Surrogate-model predictions

We ran estimated r²SCAN on C-vacancy-assisted migration of C-site vanadium in diamond-cubic carbon (Fd-3m) (q=0) and found that its migration barrier is 7.78 eV.